Q: What does ML-r²SCAN give for BaSi6/BP(001)?
A: The interface energy is 0.00 J m⁻².

Task: estimate the ML-r²SCAN result for NbB on In2AsP(001).
Answer: interface energy 1.22 J m⁻²

Task: estimate the ML-r²SCAN result for AuZn/GaN(10-10).
Answer: interface energy 1.17 J m⁻²

Q: What does ML-r²SCAN give for ScNiSi on BAs(001)?
A: The interface energy is 0.62 J m⁻².

Task: estimate the ML-r²SCAN result for W2B/Si(001), with Ga segregated at the interface.
Answer: interface energy 1.65 J m⁻²

Q: What does ML-r²SCAN give for Nb4N5/Ge(001)?
A: The interface energy is 1.70 J m⁻².

Q: What does ML-r²SCAN give for ReB2/SiGe(001)?
A: The interface energy is 2.59 J m⁻².

Q: What does ML-r²SCAN give for ScGe on Si(001), with segregated As?
A: The interface energy is 0.52 J m⁻².

Task: estimate the ML-r²SCAN result for Ir2P on ZnO(000-1).
Answer: interface energy 1.11 J m⁻²

Task: estimate the ML-r²SCAN result for PdGe/α-Ga2O3(0001).
Answer: interface energy 1.48 J m⁻²

Q: What does ML-r²SCAN give for RhPb/InAlAs2(110)?
A: The interface energy is 0.45 J m⁻².

Q: What does ML-r²SCAN give for NbZn3/AlN(10-10)?
A: The interface energy is 2.22 J m⁻².